These calculated values have been blurred a little, so none is exact

monoclinic HfO2 [P21/c], S on O's site next to W on Hf's site by approximate HSE06 (remark: a level of S_O–W_Hf may be missing) → (+4/+2) charge transition level above the VBM 1.15 eV